Estimates, from a fitted model

# ML-estimated total thermal conductivity [W/(m K)]
Tb2Rb3Br9: 0.56
Cs3SbS3: 0.55
Er2BeO4: 4.29
Tb2Pb3O9: 2.15
ZnCoSi: 28.1
Sr2H8ReO8: 1.10
CdAl2NaSbS6: 0.88
Ga2SiO5 (Pnnm, No. 58): 4.89
Li2Ge2S5: 2.55
P0.5As0.5Cl5: 0.98
Zn0.88Co0.12O: 10.5
Cd0.8Fe0.2Cr2Se4: 2.46
NbO0.06B1.93: 83
In2GeSe4: 0.80
Ta2Rb2SeO9: 1.31
Lu2Ho3Y3O12: 3.97